Surrogate-model predictions (not calculations)

At the ML-r2SCAN meta-GGA level, melt-quenched amorphous cobalt-molybdenum-boron (80 at.% Co, 6 at.% Mo and 14 at.% B) (remark: a learned potential made the glass) shows a density of 8.7 g/cm³.

According to ML-r2SCAN+rVV10, glassy titanium-germanium-arsenic (47 at.% Ti, 18 at.% Ge and 35 at.% As) (remark: a learned potential made the glass) has a density of 5.4 g/cm³.

According to ML-r2SCAN+rVV10, amorphous Zn37S36Sb27 oxide (remark: a learned potential made the glass) has a density of 4.4 g/cm³.

At the ML-r2SCAN+rVV10 level, amorphous Ta19Sb6Te53Se22 (remark: a learned potential made the glass) shows a density of 6.3 g/cm³.

According to ML-r2SCAN+rVV10, glassy germanium-tellurium-sulfur (27 at.% Ge, 52 at.% Te and 21 at.% S) (remark: a learned potential made the glass) has a density of 4.7 g/cm³.

According to ML-r2SCAN+rVV10, glassy Hf24.5In7.2Ba4.3O64 (remark: a learned potential made the glass) has a density of 8.3 g/cm³.

According to ML-r2SCAN meta-GGA, glassy iron-silicon-boron (60 at.% Fe, 13 at.% Si and 27 at.% B) (remark: a learned potential made the glass) has a density of 6.7 g/cm³.

According to ML-r2SCAN+rVV10, amorphous Ge21Zn15Se64 (remark: a learned potential made the glass) has a density of 4.4 g/cm³.